Machine-learning estimates, not calculations

P63/mmc Sr(10-10) on P63mc CuI(10-10) / ML-estimated r2SCAN+rVV10 (remark: this method failed a lab check: work of separation) / work of separation (WoS) 1.08 J m⁻²
C2221 Y3TaO7(110) on Pnma Cd2GeAs4(100) / ML-estimated r2SCAN+rVV10 / work of separation (WoS) 0.9 J m⁻²
orthorhombic Nb₃B₄(101) with a cubic HfN(100) overlayer / ML-estimated r2SCAN+rVV10 / work of separation (WoS) 3.36 J m⁻²
cubic Rb₂O(110) with a cubic PbTiO₃(100) overlayer / ML-estimated r2SCAN+rVV10 / work of separation (WoS) 1.68 J m⁻²
hexagonal Nb₄AlC₃(0001) with a cubic Cu₃Au(111) overlayer / ML-estimated r2SCAN+rVV10 / work of separation (WoS) 3.89 J m⁻²
hexagonal Pt₂Ge(101̄0) with a hexagonal TaB₂(101̄2) overlayer / ML-estimated r2SCAN+rVV10 / work of separation (WoS) 3.88 J m⁻²
SiC(100) [F4̄3m] with a B1 HoS(100) overlayer / ML-estimated r2SCAN+rVV10 (remark: this method failed a lab check: work of separation) / work of separation (WoS) 2.51 J m⁻²
rhombohedral NiS(101̄1) with a γ-Ni(111) overlayer / ML-estimated r2SCAN+rVV10 / work of separation (WoS) 2.6 J m⁻²
orthorhombic CsO(011) with a cubic C(111) overlayer / ML-estimated r2SCAN+rVV10 / work of separation (WoS) 0.56 J m⁻²
orthorhombic NiGe(011) with a hexagonal Cr₂AlC(0001) overlayer / ML-estimated r2SCAN+rVV10 / work of separation (WoS) 3.64 J m⁻²
face-centered cubic Pt(111) with a cubic LaMg(100) overlayer / ML-estimated r2SCAN+rVV10 / work of separation (WoS) 4.43 J m⁻²
P42/mnm IrO2(101) on P63mc CdSe(10-10) / ML-estimated r2SCAN+rVV10 (remark: this method failed a lab check: work of separation) / work of separation (WoS) 0.9 J m⁻²
hexagonal AlN(0001)B with a cubic HfW₂(111) overlayer / ML-estimated r2SCAN+rVV10 (remark: this method failed a lab check: work of separation) / work of separation (WoS) 3.86 J m⁻²
Pm-3n Mo3Ga(110) on P41212 SiO2(100) / ML-estimated r2SCAN+rVV10 (remark: this method failed a lab check: work of separation) / work of separation (WoS) 3.12 J m⁻²
body-centered cubic Ra(110) with a tetragonal CuAl₂(211) overlayer / ML-estimated r2SCAN+rVV10 / work of separation (WoS) 1.52 J m⁻²
wurtzite-derived Mg₂PN₃(100) with a hexagonal La(0001) overlayer / ML-estimated r2SCAN+rVV10 (remark: this method failed a lab check: work of separation) / work of separation (WoS) 1.62 J m⁻²
Fm-3m Co(110) on Pnma ThSe2(101) / ML-estimated r2SCAN+rVV10 (remark: this method failed a lab check: work of separation) / work of separation (WoS) 1.98 J m⁻²
hexagonal Cd(0001) with a hexagonal FeSn(101̄0) overlayer / ML-estimated r2SCAN+rVV10 / work of separation (WoS) 1.34 J m⁻²
orthorhombic CaAg(111) with an orthorhombic BaAg₂(011) overlayer / ML-estimated r2SCAN+rVV10 / work of separation (WoS) 1.11 J m⁻²
hexagonal PtSn(101̄1) with a cubic TiC(100) overlayer / ML-estimated r2SCAN+rVV10 / work of separation (WoS) 2.23 J m⁻²
cubic CdSe(110) with a CuAu-type NbIr(101) overlayer / ML-estimated r2SCAN+rVV10 (remark: this method failed a lab check: work of separation) / work of separation (WoS) 1.74 J m⁻²
K(110) on top of PdSi(111) / ML-estimated r2SCAN+rVV10 (remark: this method has passed no lab check, and failed one on pairs that react) / interfacial cleavage energy 1.26 J m⁻²
Pm-3m NiAl(110) on I4/mmm Ba2PbO4(110) / ML-estimated r2SCAN+rVV10 (remark: this method failed a lab check: work of separation) / work of separation (WoS) 1.97 J m⁻²
Ga(010) on top of Sr₂TiO₄(001) / ML-estimated r2SCAN+rVV10 (remark: this method failed a lab check: a work of adhesion's change between two substrates) / interfacial cleavage energy 0.82 J m⁻²